Estimated by a model fitted to DFT

[ML-predicted HSE06] sapphire (Al2O3), Si–Mo complex (SiAl–MoAl) (remark: shallow levels aren't counted): trap depth E_c − E_t (3-/2-) = 0.32 eV
[ML-predicted HSE06] 4H-SiC, Na–Mg complex (NaSi–MgSi) (remark: shallow levels aren't counted): trap depth E_c − E_t (2-/-) = 1.92 eV